Estimated by a model fitted to DFT

{"compound": "GaP", "space_group": "F-43m", "system": "Si migration by the interstitial mechanism, zinc-blende, charge 0", "method": "ML-r²SCAN", "migration barrier [eV]": 0.76}
{"compound": "O4SiZr", "space_group": "No. 141", "system": "V_Zr–Mg_Zr", "method": "estimated HSE06", "binding energy (positive means attraction) for E_F = E_v + E_g/2 [eV]": -1.98}
{"compound": "CaF2", "space_group": "Fm-3m", "system": "As on Ca's site next to P on F's site", "method": "surrogate HSE06", "remark": "shallow levels aren't counted", "trap level E_t − E_v (+/0) [eV]": 4.56}
{"compound": "α-Al2O3", "space_group": "No. 167", "system": "Cu_i–Cu_i", "method": "ML-predicted HSE06", "binding energy (positive means attraction) for Cu_i^• + Cu_i^• → (Cu_i-Cu_i)^•• [eV]": 0.05}
{"compound": "bixbyite In2O3", "system": "Cr_i–S_O", "method": "ML-predicted HSE06", "remark": "shallow levels aren't counted", "trap level E_t − E_v (5+/3+) [eV]": 0.81}
{"compound": "diamond (C)", "system": "Be_C–Ag_C", "method": "ML-predicted HSE06", "binding energy (positive means attraction) for Ag_C^× + Be_C^× → (Ag_C-Be_C)^× [eV]": 6.77}
{"compound": "CuAu-I ordered InGaAs2", "space_group": "P-4m2", "system": "Mg on In's site next to Zr on In's site, an ordered alloy", "method": "ML-HSE06", "binding energy (positive means attraction) for Mg_In′ + Zr_In^• → (Mg_In-Zr_In)^× [eV]": 0.25}
{"compound": "4H-SiC", "space_group": "P63mc", "system": "vanadium (V, which isn't a vacancy) on Si's site next to Zr on C's site", "method": "ML-HSE06", "binding energy (positive means attraction) for neutral defects [eV]": 1.06}